Machine-learning estimates, not calculations

- cubic LaSn3 (100) grown on CrB-type NiB (010): ML-predicted r²SCAN+rVV10 work of separation 2.17 J/m2
- Fm-3m Ca(100) on P4/nmm BaHCl(001): ML-predicted r²SCAN+rVV10 (remark: this method failed a lab check: work of separation) work of separation 0.27 J/m2
- hexagonal TiB2 (10-11) grown on cubic ZnGa2O4 (110): ML-predicted r²SCAN+rVV10 (remark: this method failed a lab check: work of separation) work of separation 1.89 J/m2
- rhombohedral Ti8C5 (0001) grown on rhombohedral PtTe (0001): ML-predicted r²SCAN+rVV10 work of separation 2.79 J/m2
- cubic Ca (100) grown on bcc W (100): ML-predicted r²SCAN+rVV10 work of separation 2.02 J/m2
- L21 Co2FeAl (110) grown on hexagonal Hf (10-11): ML-predicted r²SCAN+rVV10 work of separation 4.27 J/m2
- tetragonal MnAl (001) grown on tetragonal Hf2Si (001): ML-predicted r²SCAN+rVV10 work of separation 4.11 J/m2
- Pm-3m RuAl(100) on Pm-3m TaIr3(111): ML-predicted r²SCAN+rVV10 work of separation 5.26 J/m2
- hexagonal Re (0001) grown on cubic Lu2Ti2O7 (110): ML-predicted r²SCAN+rVV10 (remark: this method failed a lab check: work of separation) work of separation 1.19 J/m2
- cubic Rb2PtCl6 (111) grown on rhombohedral Cs2O (0001): ML-predicted r²SCAN+rVV10 work of separation 0.48 J/m2
- P6/mmm SrAg5(11-21) on Pnma SrCaSn(100): ML-predicted r²SCAN+rVV10 (remark: this method failed a lab check: work of separation) work of separation 1.24 J/m2
- Fm-3m NdSb(100) on R-3m Ba2NF(10-14): ML-predicted r²SCAN+rVV10 (remark: this method failed a lab check: work of separation) work of separation 0.74 J/m2
- orthorhombic LiC (101) grown on trigonal Pr2O2S (01-11): ML-predicted r²SCAN+rVV10 work of separation 0.95 J/m2
- orthorhombic P (010) grown on tetragonal ZnGeAs2 (110): ML-predicted r²SCAN+rVV10 work of separation 0.25 J/m2
- rhombohedral RbYS2 (10-14) grown on cubic CuI (110): ML-predicted r²SCAN+rVV10 work of separation 0.53 J/m2
- hexagonal Nb3S4 (10-10) grown on cubic SrTiO3 (110): ML-predicted r²SCAN+rVV10 (remark: this method failed a lab check: work of separation) work of separation 1.41 J/m2